Estimated by a model fitted to DFT

Crystal & Method & Work of separation [J m-2] \\
\hline
Cmcm NiB(111) on P-3m1 Ag2F(01-11) & estimated r2SCAN+rVV10 & 1.75 \\